MoTe<sub>2</sub> (0001) [P6<sub>3</sub>/mmc] covered by InSb (110) [F-43m], lattice match 2 / ML-r²SCAN+rVV10 (remark: this method failed a lab check) / work of separation: 0.2 J/m²
Ti24W32C39 (R-3m) / ML-r2SCAN / predicted band gap: 0.0 eV
Ba<sub>3</sub>Zn<sub>8</sub> (Immm) / ML-r2SCAN / plasma frequency: 3.6 eV
Na<sub>4</sub>Cu<sub>5</sub>Ag<sub>4</sub>Pd<sub>5</sub>O<sub>20</sub> (210) surface (P-43m) / ML-r2SCAN / adsorption energy of H2O by r2SCAN: -1.1 eV